In place of calculations or measurements, all entries below give a machine-learned model's estimate of what the named method would yield. Some random noise has been added.

Evaluating the defect-pair binding energy (all species neutral, positive for attraction) for a pair of adjacent defects in Al2O3 (R-3c) comprising the Pd interstitial and the O_i defect with surrogate HSE06 gives about 3.2 eV.
In this work, the interface segregation energy (lowest-energy interface site minus semiconductor bulk site) for interstitial C at the interface between TaB and Si(110) (remark: an idealized interface) at the surrogate r2SCAN level is -2.3 eV.
The short answer is that the surrogate HSE06 binding energy (drop in energy from two distant neutral defects to one neutral pair) for an extra Al atom on the monolayer directly beside a single Co adatom in monolayer MoSe2 is 1.7 eV.
Question: For Au(001) in contact with TiN(001) (rock salt structure) across an interface containing 0.30 ML of N (remark: this method has passed no lab check, and failed one on pairs that react), what is the relaxed separation work (lower of the values for leaving the impurity on the film or on the substrate) in surrogate r2SCAN+rVV10? Answer: about 1.5 J/m².
Checked the surrogate r2SCAN interface segregation energy (referenced to the dopant inside the semiconductor, negative if the best interface site attracts it) for the Co_i defect at the junction of CoSi2 and Ge(111) (remark: an idealized interface) and got about -1.9 eV.
Our surrogate r2SCAN+rVV10 estimate of the relaxed interfacial work of separation for the Co(0001)-on-HfO2(111) (baddeleyite structure) interface carrying 12.3 Cl atoms per square nanometre (remark: this method failed a lab check: a work of adhesion's change between two substrates) is 0.7 J/m².
[surrogate r2SCAN+rVV10] The interfacial work of separation (both surfaces relaxed, impurity retained by the one that binds it more strongly) for Ta-ended tungsten carbide-type TaN(0001) covered first with 6.7 atoms of Cl per square nanometre and then with K(110) (remark: this method has passed no lab check, and failed one on pairs that react) is 0.7 J/m².
Note on the Pt3Sn(111)/Y2Si2O7(110) (thortveitite structure) stack with O at an areal density of 4.4 nm^-2 between the layers (remark: not checked against measurements): relaxed work of separation with surrogate r2SCAN is about 1.1 J/m².
Applied to the Fe interstitial paired with W at a site normally held by B at nearest-neighbour distance in BN (P63/mmc), surrogate HSE06 gives the binding energy (separated minus paired, all defects neutral) as about 2.04 eV.
For the nearest-neighbour pair of Sc substituting for Zn and an empty Zn lattice site in InGaZnO4, we find the surrogate HSE06 binding energy (separated minus paired, all defects neutral) to be about 2.8 eV.
